Surrogate-model predictions

* c-BN, single B vacancy paired with the K_B substitutional defect at nearest-neighbour distance: ML-estimated HSE06 (remark: shallow levels aren't counted) 0/-1 ionization level above the VBM 2.2 eV
* anatase (TiO2), vacant Ti site beside a Si atom occupying a Ti site: surrogate HSE06 (remark: shallow levels aren't counted) thermodynamic charge transition level (+1/0) from the valence band 0.83 eV
* beta-Si3N4, nearest-neighbor pair of Sc at a Si site and S substituting for N: ML-estimated HSE06 (remark: shallow levels aren't counted) ε(0/-2) above the valence band maximum 5.05 eV
* α-quartz SiO2, Ca_Si substitution next to a F_i interstitial: ML-HSE06 (remark: shallow levels aren't counted) (-2/-3) level measured from the valence band maximum 4.45 eV
* bixbyite In2O3 (space group Ia-3), Mg_In-S_O complex: estimated HSE06 (remark: shallow levels aren't counted) ε(+1/-1) − E_V 2.14 eV
* cubic Y2O3, Na on Y's site next to Te on O's site: surrogate HSE06 (remark: shallow levels aren't counted) energy of the 0/-2 transition above the valence band top 2.52 eV
* wurtzite ZnO (space group P63mc), one F atom in an interstitial position directly beside As occupying one Zn site: ML-HSE06 (remark: shallow levels aren't counted) transition level for +1/0 relative to the VBM 1.89 eV
* monoclinic ZrO2, C_Zr-N_i complex: surrogate HSE06 (remark: shallow levels aren't counted) +2/+1 ionization level above the VBM 2.19 eV
* orthorhombic Si2N2O, substitutional Ca on the Si site paired with the O_i defect at nearest-neighbour distance: estimated HSE06 (remark: shallow levels aren't counted) -2/-4 level relative to the VBM 4.14 eV
* rock-salt MgO, interstitial Cl next to interstitial H: surrogate HSE06 (remark: shallow levels aren't counted) +2/+1 thermodynamic level (from VBM) 2.62 eV
* wurtzite GaN, complex of a vacant gallium site and an extra, interstitial manganese atom: ML-predicted HSE06 (remark: shallow levels aren't counted) transition level above valence band (+2/+1) 0.6 eV
* monoclinic HfO2, Si substituting for Hf next to an interstitial Mn atom: ML-HSE06 (remark: shallow levels aren't counted) location of ε(-1/-2) above the valence band edge 5.18 eV